Machine-learning estimates for real and hypothetical materials (not calculations).

Calculations on InKCs2Cl6 (R-3m, #166) with ML-HSE06 yield a predicted E_g of 5.21 eV. Calculations on ZrPbSi2Se6 (P312, #149) with ML-r2SCAN and r2SCAN+rVV10 yield an ε_∞ of 8.1. Calculations on BaGeS3 (P212121, #19) with ML-r2SCAN+rVV10 yield a modulus of rigidity of 16.4 GPa. With ML-r2SCAN, we obtain for Mg2FeAuC (R-3) a Drude plasma frequency of 2.89 eV. With ML-HSEsol, we obtain for Dy12RaTe9N7 (P3m1, #156) (remark: 4f levels left out) a predicted E_g of 0.00 eV. With an ML model of the study of a defect (r2SCAN+rVV10, against HSE06's band edges, with one trapped carrier's self-interaction removed), we obtain for As-site Ge (Ge_As) in CdAs2O6 (P-31m, #162) (remark: further charges may be stable) a ΔH_f of the defect at E_F = E_VBM + E_g/2 in its most favorable growth limit of 1.25 eV. Calculations on W3Lu2O12 (P-421m, #113) with ML-r2SCAN yield a predicted E_g of 4.72 eV. Calculations on Rh alloyed with H (T = 400 K) with ML-r2SCAN yield a GB segregation free energy of -0.41 eV.